Q: What does ML-DFT (r2SCAN) give for the tetragonal MgCaSnO4(1 1 0) surface (P4_122)?
A: The E_vac − E_VBM is 5.5 eV.

Task: estimate the ML-DFT (r2SCAN) result for the tetragonal Sc2MgFe(1 1 0) surface (P4/mmm).
Answer: γ_surf 1.2 J m-2

Task: estimate the ML-r2SCAN+rVV10 with HSE06 band edges result for Ga incorporated on the Ge sublattice in rhombohedral CaGeTe2 (R-3m) (Δμ at the growth limit of lowest defect ΔHf) (remark: further charges may be stable).
Answer: energy of defect formation with the Fermi level at the gap centre 0.3 eV

Task: estimate the ML-r2SCAN+rVV10 result for amorphous barium silicon oxynitride (Ba0.66Si0.34O0.727N0.409) (remark: a learned potential made the glass).
Answer: formation energy per atom (E_form) -2.3 eV atom⁻¹

Q: What does ML-r2SCAN and r2SCAN+rVV10 give for AuAlS2 (I-42d)?
A: The high-frequency dielectric constant is 6.7.

Q: What does ML-DFT (r2SCAN) give for the monoclinic LaRe3O12(0 1 1) surface (C2/c)?
A: The γ_surf is 0.2 J m-2.

Q: What does ML-r2SCAN+rVV10 give for F-43m TiNiSn(110) on P63/mmc YCuO2(10-10) (remark: this method failed a lab check)?
A: The interfacial work of separation is 1.7 J m-2.

Task: estimate the ML-r2SCAN+U result for Ti3SBr7 (P3m1).
Answer: me* 5 mₑ